Machine-learning estimates, not calculations

| formula | theory | remark | work of separation [J/m²] |
|---|---|---|---|
| Ag(111) in contact with NaTaO3(001) | ML-estimated r²SCAN+rVV10 | this method failed a lab check: a work of adhesion's change between two substrates | 0.6 |
| I4/mmm Sr4P2O(001) on Fm-3m RbBr(100) | ML-estimated r²SCAN+rVV10 | - | 0.7 |